Machine-learning estimates, not calculations

Compound, Symmetry, Case, Method, Remark, Result
silicon carbide, "P63mc, #186", "migration of the Zr_C–Vac_C pair, 4H, 1- charge state", estimated r²SCAN, -, migration barrier 5.1 eV
indium(III) phosphide, -, H–Li complex (H_i–Li_i), ML-estimated HSE, -, association energy (positive = bound) for neutral pair from neutral constituents 0.84 eV
quartz (silicon dioxide), "P3221, #154", Ca–Li complex (Ca_Si–Li_i), estimated HSE, shallow levels aren't counted, E(0/-1) - E_VBM 2.15 eV
2H-tungsten disulphide, -, Be–Nb complex (Be_W–Nb_W), estimated HSE, -, association energy (positive = bound) for (Be_W-Nb_W)^0 from Be_W^0 + Nb_W^-1 + h⁺ 0.36 eV